Estimates, from a fitted model

ML-estimated band gap [eV]
ZnGa2OS3 (P1) is 3.52
SrMn<sub>2</sub>O<sub>2</sub> is 1.13
Mg<sub>2</sub>Al<sub>2</sub>S<sub>2</sub>Se<sub>3</sub> is 3.41
La<sub>4</sub>InAsO<sub>9</sub> is 3.95
Zn<sub>2</sub>GaAgTe<sub>4</sub> is 1.46
CdAg<sub>2</sub>HfSe<sub>4</sub> is 1.56
AgPH2O2 (Pnma) is 3.93
KGa<sub>5</sub>S<sub>6</sub> is 2.84
Ag<sub>5</sub>Te<sub>7</sub>Tl<sub>6</sub>Y is 0.57
La<sub>3</sub>CoBr<sub>11</sub> is 3.30
Nb2Cu3AsS11 is 1.61
Zn<sub>0.67</sub>Co<sub>0.33</sub>O is 3.00
BrGaO (Pnnm, orthorhombic) is 4.31
BiCl<sub>2.95</sub>Br<sub>0.05</sub> is 3.34
Ba3Ta4Tl6S16 is 1.92
SP<sub>2</sub> is 2.21
Bi<sub>4</sub>Ho<sub>7</sub>Te<sub>13</sub> is 0.28
Cd<sub>0.1</sub>Zn<sub>0.9</sub>Co<sub>2</sub>O<sub>4</sub> is 2.00
SnAs<sub>2</sub>Se<sub>3</sub> is 1.00
Ga<sub>1.98</sub>Cu<sub>0.02</sub>S<sub>2.95</sub> is 2.88
KLaSe0.2S1.8 is 3.50
Cs<sub>2</sub>KYI<sub>6</sub> is 3.84
Ga<sub>2</sub>FeS<sub>2.9</sub>Se<sub>1.1</sub> is 1.72
Rb3In3Ga6As10 is 0.97